Estimates, from a fitted model

# ML-estimated refractive index; ML-estimated Debye temperature [K]; ML-estimated average volume per atom [Å³]; ML-estimated static dielectric constant
Fe2SiBrO4F7: 1.6 308 13.95 6.2
Be3P2: 2.9 751 12.79 11
TmAg7P2O10: 2.0 239 13.85 11
Si3Bi4Te12: 5.2 158 32.0 61
Sr2Sc0.0094Fe0.4606Ni0.5Te0.94O6: 2.0 418 12.48 16
YAuO3: 2.2 356 13.47 11
ZnPtO2: 2.7 353 11.53 13
Ti6Al8Cu3O27: 2.1 689 10.08 15
Fe1.05Mn0.01Ge0.96H5.94Li0.06O6: 1.7 509 8.21 9
Fe2O2.9S0.1: 2.6 534 10.25 21
Na2Ni2(SeO4)3: 1.7 385 12.52 7.1
Ba2Ta2O7 (Cmc21): 2.1 356 14.65 44
CaH2CBrO3: 1.7 322 12.53 7.5
RbBGe2O6: 1.7 448 13.36 7.7
KBe2AuO3F2: 1.7 313 13.48 6.0
Sr1.74La0.26CrWO6: 2.3 462 12.40 19